Machine-learning estimates, not calculations

surrogate HSE06 run on polar orthorhombic HfO2 in Pca21, No. 29, B-Zr pair (B_Hf–Zr_Hf) (remark: shallow levels aren't counted) finished: E(0/+) - E_VBM = 0.79 eV